Machine-learning estimates, not calculations

LiPb (11$\bar{2}$0) (R$\bar{3}$m)/LaRh$_2$ (110) (Fd$\bar{3}$m) junction by estimated r2SCAN+rVV10 → separation work 2 J/m^2
Ta$_2$AlC (0001) (P6$_3$/mmc)/Ga$_4$GeO$_8$ (20$\bar{1}$) (C2/m) junction by estimated r2SCAN+rVV10 (remark: this method failed a lab check: work of separation) → separation work 2.75 J/m^2
NbRuSb (110) (F$\bar{4}$3m)/SrTe (100) (Fm$\bar{3}$m) junction by estimated r2SCAN+rVV10 → separation work 0.93 J/m^2
Ca$_4$Bi$_2$O (001) (I4/mmm)/CaZn$_2$P$_2$ (0001) (P$\bar{3}$m1) junction by estimated r2SCAN+rVV10 → separation work 0.8 J/m^2